Output of a DFT surrogate for possibly hypothetical materials.

Crystal; Space group; System; Functional; Work function [eV]
tetragonal Cu2Sc; P4/nmm; (103) surface plane; ML-DFT-r2SCAN; 3.66
orthorhombic Au6Pb3In3Tl10Ca12; Cmmm; (010) surface plane; ML-r2SCAN+rVV10; 3.57
orthorhombic SnAu2Sr; Pnma; (100) surface plane; ML-DFT-r2SCAN; 3.04
Sn4Te3; R-3m; (10-14) surface; ML-r2SCAN+rVV10; 4.20
trigonal TiCsTe2; P-3m1; (0001) surface plane; ML-DFT-r2SCAN; 1.60
Zn5Si3; Pbam; (100) surface; ML-DFT-r2SCAN; 4.43
TlTi5Se8; C2/m; (201) surface; ML-DFT-r2SCAN; 4.25
trigonal AlCu2Se2S; P-3m1; (01-11) surface plane; ML-DFT-r2SCAN; 5.52
orthorhombic AgMoWTa; Pmmm; (021) surface plane; ML-DFT-r2SCAN; 4.30
tetragonal Sn2Ag6Cu12Dy3; P4mm; (001) surface plane; ML-DFT-r2SCAN; 4.21
Hf2GaGe3; Pmma; (013) surface; ML-DFT-r2SCAN; 4.30
Cr2B2C; R-3m; (01-15) surface; ML-DFT-r2SCAN; 4.79